Compound	Symmetry	Theory	Bulk/shear modulus ratio
Cs2LiAlH6	Fm-3m	ML-r2SCAN meta-GGA	1.4